Estimated by a model fitted to DFT

crystal & method & remark & interfacial work of separation [J m-2] \\
\hline
RuAl(100) (Pm-3m)/PaAs2(001) (P4/nmm) & surrogate r2SCAN+rVV10 & - & 4.28 \\
Lu(10-10) (P63/mmc)/Nb5N6(10-12) (P63/mcm) & surrogate r2SCAN+rVV10 & - & 4.09 \\
Pd(001) on WB(112) (α-MoB structure) & surrogate r2SCAN+rVV10 & this method has passed no lab check, and failed one on pairs that react & 4.17 \\
Ga(111) (Cmce)/Cu(111) (Fm-3m) & surrogate r2SCAN+rVV10 & - & 2.49 \\
SrMg(100) (Pm-3m)/SrCaSi(001) (Pnma) & surrogate r2SCAN+rVV10 & this method failed a lab check: work of separation & 1.11 \\
ThN(100) (Fm-3m)/Zr3Si(100) (P42/n) & surrogate r2SCAN+rVV10 & - & 2.39 \\
Fm-3m Co2MnSi(111) on C2/m Ni3Sn4(20-1) & surrogate r2SCAN+rVV10 & - & 3.47 \\
Pm-3m YPt3(100) on P21/m HfSe3(001) & surrogate r2SCAN+rVV10 & this method failed a lab check: work of separation & 1.5 \\
Tl(0001) coating on Ni2Si(100) (Co2Si type) & surrogate r2SCAN+rVV10 & this method has passed no lab check, and failed one on pairs that react & 1.73 \\
Ca(110) (Fm-3m)/CuRhO2(10-14) (R-3m) & surrogate r2SCAN+rVV10 & this method failed a lab check: work of separation & 4.75 \\
CoGa(110) (Pm-3m)/ZrRu(111) (Pm-3m) & surrogate r2SCAN+rVV10 & - & 3.92 \\
Ni3P(110) (I-4)/Ba5Sb4(100) (Cmce) & surrogate r2SCAN+rVV10 & this method failed a lab check: work of separation & 1.61 \\
Cu2CdSnTe4(001) (I-42m)/Sr3Ti2O7(001) (I4/mmm) & surrogate r2SCAN+rVV10 & - & 0.51 \\
Po(100) (Pm-3m)/Y3TaO7(010) (C2221) & surrogate r2SCAN+rVV10 & this method failed a lab check: work of separation & 0.54 \\
PtAl(110) (P213)/Pd(111) (Fm-3m) & surrogate r2SCAN+rVV10 & - & 3.79 \\
Fd-3m LuRh2(110) on P-421c Pd4S(001) & surrogate r2SCAN+rVV10 & - & 3.87 \\
Pd2Si(0001) (P-62m)/Mg(0001) (P63/mmc) & surrogate r2SCAN+rVV10 & - & 2.67 \\
AlTaO4(001) (Pbcn)/BaAgP(10-12) (P63/mmc) & surrogate r2SCAN+rVV10 & - & 1.16 \\
Tl(0001) coating on YOF(0001) (rhombohedral oxyfluoride type) & surrogate r2SCAN+rVV10 & this method failed a lab check: a work of adhesion's change between two substrates & 0.37 \\